ML estimates for materials that may not exist (not calculations)

W4O24P5 (Cc, no. 9), neutral oxygen vacancy, O-rich limit by ML-r2SCAN meta-GGA -> E_f 3.49 eV
NiPd3 (Pm-3m), neutral Ni vacancy, Ni-rich by ML-r2SCAN meta-GGA -> E_f 0.88 eV
PtGa2Te4 (I-42d), neutral Pt vacancy, Pt-rich by ML-r2SCAN meta-GGA -> E_f 1.43 eV
NaCo3Ir4O12 (Im-3), neutral O vacancy, O-rich by ML-r2SCAN meta-GGA -> E_f 3.26 eV
Zn4MgO6 (Cmcm, no. 63), neutral oxygen vacancy, O-rich limit by ML-r2SCAN meta-GGA -> E_f 0.51 eV
W2ZrO7 (P21, no. 4), neutral tungsten vacancy, W-rich limit by ML-r2SCAN meta-GGA -> E_f 2.73 eV
InV4GeN2 (P-6m2, no. 187), neutral nitrogen vacancy, N-rich limit by ML-r2SCAN meta-GGA -> E_f 2.85 eV
Ni2HgS4 (Fd-3m, no. 227), neutral mercury vacancy, Hg-rich limit by ML-r2SCAN meta-GGA -> E_f 1.32 eV
V2AuSe4 (Cm, no. 8), neutral selenium vacancy, Se-rich limit by ML-r2SCAN+rVV10 -> E_f 1.79 eV
In2ZnO4 (I-42m, no. 121), neutral oxygen vacancy, O-rich limit by ML-r2SCAN+rVV10 -> E_f 3.57 eV
CsTlSn2Hg2 (P-3m1), neutral Sn vacancy, Sn-rich by ML-r2SCAN meta-GGA -> E_f 0.67 eV
Hg2CdMg4K2Te4S4 (P21/c, no. 14), neutral sulfur vacancy, S-rich limit by ML-r2SCAN meta-GGA -> E_f 2.71 eV